* Ni3Sn2C2 (R-3m, rhombohedral): ML-DFT (PBEsol) calculated density 8.03 g/cm³
* La3Mn4Ru3S2O21 (Pm, monoclinic): ML-r²SCAN+U calculated density 5.38 g/cm³
* SrZnAgCu2 (P4/nmm, tetragonal): ML-DFT (r2SCAN) calculated density 6.68 g/cm³
* Mg2CrGa9 (P4/mmm, tetragonal): ML-DFT (r2SCAN) calculated density 5.87 g/cm³
* NbVCr2B4O12 (R-3, rhombohedral): ML-r²SCAN+U calculated density 4.29 g/cm³
* ZnCoO2 (R-3m, rhombohedral): ML-r²SCANh calculated density 6.68 g/cm³
* Zr12H11NO3S2 (P21, monoclinic): ML-r²SCAN+rVV10 calculated density 6.13 g/cm³
* Zr2Ni3Si (R-3m, rhombohedral): ML-DFT (r2SCAN) calculated density 7.71 g/cm³
* Ag16InGa8Al7Te32 (I-4): ML-r²SCAN+rVV10 calculated density 5.72 g/cm³
* BaAgTaSe4 (P21/m): ML-r²SCAN+rVV10 calculated density 6.18 g/cm³
* BaGd2SnO5 (Pnma, orthorhombic): ML-DFT (r2SCAN) calculated density 7.34 g/cm³
* Zr2Sc4CrMoRh8 (Pmmn, orthorhombic): ML-DFT (r2SCAN) calculated density 8.52 g/cm³
* Na2Li2SiSe4 (P-1, triclinic): ML-r²SCAN+rVV10 calculated density 3.28 g/cm³
* Gd3In2Si4Os3 (P-1): ML-DFT (r2SCAN) calculated density 9.8 g/cm³
* Hg3ZrTe2F6 (P-3m1, trigonal): ML-DFT (r2SCAN) calculated density 6.92 g/cm³
* AuBe2BSe4 (P1, triclinic): ML-r²SCAN+rVV10 calculated density 6.42 g/cm³